Machine-learning estimates, not calculations

WC (10-10)/Pd3Sn (111) interface / surrogate r2SCAN+rVV10 / work of separation: 3 J/m²
Mo (110)/SrTl (100) interface / surrogate r2SCAN+rVV10 / work of separation: 2.5 J/m²
WC (11-20)/TaTe4 (100) interface / surrogate r2SCAN+rVV10 / work of separation: 1.5 J/m²
As (0001)/GeS (100) interface / surrogate r2SCAN+rVV10 (remark: this method failed a lab check: work of separation) / work of separation: 0.3 J/m²
hexagonal Co (0001)/Ni2Ge (001) interface / surrogate r2SCAN+rVV10 / work of separation: 3.7 J/m²
NbP (001)/YPd3 (100) interface / surrogate r2SCAN+rVV10 / work of separation: 4.1 J/m²
LaRu2 (100)/Ti5Al2C3 (0001) interface / surrogate r2SCAN+rVV10 / work of separation: 3.9 J/m²
LiTaO3 (11−20)–Pt3Sn (111) interface / surrogate r2SCAN+rVV10 (remark: this method failed a lab check: a work of adhesion's change between two substrates) / work of separation: 1.1 J/m²
LuRh2 (111)/TaN (10-10) (P-62m) interface / surrogate r2SCAN+rVV10 / work of separation: 4.2 J/m²
RhSi (100)/CuAl2 (101) interface / surrogate r2SCAN+rVV10 / work of separation: 2.8 J/m²
NiGe (001)/KBrO3 (11-20) interface / surrogate r2SCAN+rVV10 (remark: this method failed a lab check: work of separation) / work of separation: 1.3 J/m²
Fm-3m Co2MnSi(111) on Fm-3m BaF2(111) / surrogate r2SCAN+rVV10 (remark: this method failed a lab check: work of separation) / work of separation: 0.7 J/m²
TaSi2 (0001)/RuB2 (100) interface / surrogate r2SCAN+rVV10 / work of separation: 4 J/m²
C2/c Pd5B2(100) on Pnma TiSi(110) / surrogate r2SCAN+rVV10 / work of separation: 3 J/m²
I4/mmm In(110) on P4/nmm Ba2OTe(001) / surrogate r2SCAN+rVV10 (remark: this method failed a lab check: work of separation) / work of separation: 0.4 J/m²
SrNbO3 (100)/Pt3Si (10-1) interface / surrogate r2SCAN+rVV10 / work of separation: 3.2 J/m²